Properties predicted by machine learning for real and hypothetical materials (not simulated directly)

Compound & Space group & Theory & Interband part of Im ε(ω) at a photon energy of 2 eV \\
\hline
Sr3La3Ce3Sn11Au6 & Cm & ML-r²SCAN & 20 \\
Er2CuGe6 & Amm2 & ML-r²SCAN & 24 \\
Ca₂InBi₄ & I4/mmm & ML-r²SCAN+rVV10 & 11 \\
ZnSc₆S₅ & C2/m & ML-r²SCAN & 11 \\
Ga₂₀GePt₈Au₂ & P4/mmm & ML-r²SCAN & 13 \\
RhGa₃ & R-3m & ML-r²SCAN & 20 \\
CoAgAu₃ & Cm & ML-r²SCAN & 17 \\
Y₅Cu₂Al & I4/mcm & ML-r²SCAN & 12 \\
SrLi4Pt & Pmma & ML-r²SCAN & 8 \\
Al₈CrSi₃Sn₂Rh₂ & P-62m & ML-r²SCAN & 28 \\
NiTa4Ag2 & Ama2 & ML-r²SCAN & 25 \\
Ca8WAu2 & C2/m & ML-r²SCAN & 11 \\
Ni₁₂CuAg₃ & P4/mmm & ML-r²SCAN & 16 \\
Mg5Rh2Mn & Pbam & ML-r²SCAN & 18 \\
La₈AsP₃Se₄ & R-3m & ML-r²SCAN+rVV10 & 1.1 \\
Mg8GaAg2 & C2/m & ML-r²SCAN & 20 \\